These calculated values have been blurred a little, so none is exact

{"formula": "monoclinic HfO2", "sg": "P21/c", "case": "W occupying one Hf site in the first coordination shell of H at an interstitial site", "xc": "approximate HSE06", "0/-1 charge-state transition energy above the VBM [eV]": 5.21}